Learned estimates of DFT results (not simulated directly):

amorphous Sn70Cr10La11Si9 oxide was studied in ML-r²SCAN+rVV10 (remark: a learned potential made the glass), where its Young's modulus equals 110 GPa.